compound	symmetry	method	result
monoclinic NiCu2Te2	C2	ML-DFT (r2SCAN)	shear modulus 27 GPa
orthorhombic cesium peroxide (010) on an orthorhombic antimony selenide (100) substrate	-	ML-r²SCAN+rVV10 with HSE06 band edges	valence offset (film less substrate) 0.7 eV